Approximate values from a learned model for possibly hypothetical materials:

When interstitial Pd in Sb8Se9S3 [P-1] is calculated with an ML model of the study of a defect (r2SCAN+rVV10, against HSE06's band edges) (remark: further charges may be stable), the energy of formation of the defect with the Fermi energy at the gap centre, in the growth limit that favours it is 0.90 eV.

When Mg on Y's site in Ba2Y(CO3)2F3 [Pbcn] (in the growth that favours it most) is calculated with ML-r2SCAN with HSE06 band edges (remark: further charges may be stable), the defect formation enthalpy with the Fermi energy at midgap is -0.14 eV.

We ran ML-r2SCAN with HSE06 band edges on a N atom occupying an O lattice site (N_O) in Ca2SiO4 [C222, no. 21] (under the most favorable growth conditions for the defect) (remark: further charges may be stable) and found that its defect formation enthalpy with the Fermi energy at midgap is 1.55 eV.

When Al on Si's site in Si3N4 [P31c] is calculated with an ML model of the study of a defect (r2SCAN, against HSE06's band edges, with one trapped carrier's self-interaction removed) (remark: further charges may be stable), the energy of formation of the defect with the Fermi energy at the gap centre, in the growth limit that favours it is -0.08 eV.

We ran ML-r2SCAN+rVV10 with HSE06 band edges on Y vacancy in YP [F-43m] (in the growth that favours it most) (remark: further charges may be stable) and found that its defect formation enthalpy with the Fermi energy at midgap is 3.76 eV.

When a Nd atom occupying a Sr lattice site (Nd_Sr) in ordered Ba0.5Sr0.5Te [Pcca, no. 54] (under the most favorable growth conditions for the defect) is calculated with ML-r2SCAN+rVV10 with HSE06 band edges (remark: further charges may be stable), the defect formation enthalpy with the Fermi energy at midgap is -0.67 eV.

When a N atom occupying an O lattice site (N_O) in Tl2Ta4O11 [R-3c, no. 167] is calculated with an ML model of the study of a defect (r2SCAN, against HSE06's band edges, with one trapped carrier's self-interaction removed) (remark: further charges may be stable), the energy of formation of the defect with the Fermi energy at the gap centre, in the growth limit that favours it is 2.11 eV.

When a vacant Ag site (Vac_Ag) in Ag2Al2Te3Se [C2, no. 5] (under the most favorable growth conditions for the defect) is calculated with ML-r2SCAN+rVV10 with HSE06 band edges (remark: further charges may be stable), the defect formation enthalpy with the Fermi energy at midgap is -0.11 eV.

We ran an ML model of the study of a defect (r2SCAN, against HSE06's band edges) on a Pd atom occupying an In lattice site (Pd_In) in ordered In0.5Al0.5P [P-4m2, no. 115] (remark: further charges may be stable) and found that its energy of formation of the defect with the Fermi energy at the gap centre, in the growth limit that favours it is 2.25 eV.

We ran ML-r2SCAN with HSE06 band edges on a native S interstitial (S_i) in CaZn3S4 [Pmn21, no. 31] (under the most favorable growth conditions for the defect) (remark: further charges may be stable) and found that its defect formation enthalpy with the Fermi energy at midgap is 1.10 eV.

When an In antisite on the Mg site (In_Mg) in MgIn2SnP4 [I-42m, no. 121] (under the most favorable growth conditions for the defect) is calculated with ML-r2SCAN with HSE06 band edges (remark: further charges may be stable), the defect formation enthalpy with the Fermi energy at midgap is -0.12 eV.

We ran an ML model of the study of a defect (r2SCAN, against HSE06's band edges) on interstitial B in GaSc7O12 [R-3] (remark: further charges may be stable) and found that its energy of formation of the defect with the Fermi energy at the gap centre, in the growth limit that favours it is 2.31 eV.

We ran ML-r2SCAN with HSE06 band edges on Mg on Ga's site in SrGaTaO5 [C2/c] (in the growth that favours it most) (remark: further charges may be stable) and found that its defect formation enthalpy with the Fermi energy at midgap is 0.52 eV.

When a Mg atom occupying a Zn lattice site (Mg_Zn) in Y2ZnS4 [Pnma, no. 62] (under the most favorable growth conditions for the defect) is calculated with ML-r2SCAN with HSE06 band edges (remark: further charges may be stable), the defect formation enthalpy with the Fermi energy at midgap is 0.10 eV.

When the H interstitial (H_i) in TlLuTe2 [R-3m, no. 166] (under the most favorable growth conditions for the defect) is calculated with ML-r2SCAN+rVV10 with HSE06 band edges (remark: further charges may be stable), the defect formation enthalpy with the Fermi energy at midgap is 1.13 eV.

When a Na atom occupying a Ba lattice site (Na_Ba) in BaSb2B2O7 [R32, no. 155] (under the most favorable growth conditions for the defect) is calculated with ML-r2SCAN with HSE06 band edges (remark: further charges may be stable), the defect formation enthalpy with the Fermi energy at midgap is 1.68 eV.

When Li on Ag's site in YAgSnSe3 [Cmcm] (in the growth that favours it most) is calculated with ML-r2SCAN with HSE06 band edges (remark: further charges may be stable), the defect formation enthalpy with the Fermi energy at midgap is 0.09 eV.

We ran ML-r2SCAN with HSE06 band edges on a Se atom occupying a P lattice site (Se_P) in BaP10 [Cmc21, no. 36] (under the most favorable growth conditions for the defect) (remark: further charges may be stable) and found that its defect formation enthalpy with the Fermi energy at midgap is 0.98 eV.

We ran ML-r2SCAN with HSE06 band edges on a Ho atom occupying a Ca lattice site (Ho_Ca) in CaH2P2O7 [C2/c, no. 15] (under the most favorable growth conditions for the defect) (remark: further charges may be stable) and found that its defect formation enthalpy with the Fermi energy at midgap is 0.95 eV.

When V on Sn's site in Ag2BeSnS4 [I-4] (in the growth that favours it most) is calculated with ML-r2SCAN with HSE06 band edges (remark: further charges may be stable), the defect formation enthalpy with the Fermi energy at midgap is 0.78 eV.

When a Zn atom occupying an In lattice site (Zn_In) in BiIn3S6 [P21/m, no. 11] (under the most favorable growth conditions for the defect) is calculated with ML-r2SCAN+rVV10 with HSE06 band edges (remark: further charges may be stable), the defect formation enthalpy with the Fermi energy at midgap is 0.39 eV.

When an As atom occupying a Ge lattice site (As_Ge) in GeO2 [Pbcn, no. 60] (under the most favorable growth conditions for the defect) is calculated with ML-r2SCAN with HSE06 band edges (remark: further charges may be stable), the defect formation enthalpy with the Fermi energy at midgap is -0.26 eV.

When Sb vacancy in Mg6BeCdSb6S23 [Imm2] (in the growth that favours it most) is calculated with ML-r2SCAN+rVV10 with HSE06 band edges (remark: further charges may be stable), the defect formation enthalpy with the Fermi energy at midgap is 1.73 eV.

We ran ML-r2SCAN with HSE06 band edges on Tl vacancy in Na2Be4Tl3RhF16 [C2/c] (in the growth that favours it most) (remark: further charges may be stable) and found that its defect formation enthalpy with the Fermi energy at midgap is -0.16 eV.

When a vacant Sn site (Vac_Sn) in TiPdSn [P-4m2, no. 115] (under the most favorable growth conditions for the defect) is calculated with ML-r2SCAN with HSE06 band edges (remark: further charges may be stable), the defect formation enthalpy with the Fermi energy at midgap is 3.42 eV.

We ran ML-r2SCAN with HSE06 band edges on a Se atom occupying an O lattice site (Se_O) in Ra4Sr2Cr18O33 [R-3, no. 148] (under the most favorable growth conditions for the defect) (remark: further charges may be stable) and found that its defect formation enthalpy with the Fermi energy at midgap is 2.53 eV.

We ran ML-r2SCAN with HSE06 band edges on a native Sr interstitial (Sr_i) in SrIn2O4 [P21/c, no. 14] (under the most favorable growth conditions for the defect) (remark: further charges may be stable) and found that its defect formation enthalpy with the Fermi energy at midgap is 1.40 eV.

We ran ML-r2SCAN with HSE06 band edges on S on F's site in KHF2 [I4/mcm] (in the growth that favours it most) (remark: further charges may be stable) and found that its defect formation enthalpy with the Fermi energy at midgap is 2.78 eV.

We ran ML-r2SCAN with HSE06 band edges on Ho on Y's site in Y2Si2O7 [C2/m] (in the growth that favours it most) (remark: further charges may be stable) and found that its defect formation enthalpy with the Fermi energy at midgap is 0.03 eV.

When a vacant Tc site (Vac_Tc) in Ba3Li2NbTcO9 [P1, no. 1] (under the most favorable growth conditions for the defect) is calculated with ML-r2SCAN with HSE06 band edges (remark: further charges may be stable), the defect formation enthalpy with the Fermi energy at midgap is 2.12 eV.

When a vacant Si site (Vac_Si) in Sb2SiS6 [P2/c, no. 13] (under the most favorable growth conditions for the defect) is calculated with ML-r2SCAN with HSE06 band edges (remark: further charges may be stable), the defect formation enthalpy with the Fermi energy at midgap is 1.21 eV.

We ran ML-r2SCAN with HSE06 band edges on a vacant Br site (Vac_Br) in C7H4BrN [P21/c, no. 14] (under the most favorable growth conditions for the defect) (remark: further charges may be stable) and found that its defect formation enthalpy with the Fermi energy at midgap is 1.84 eV.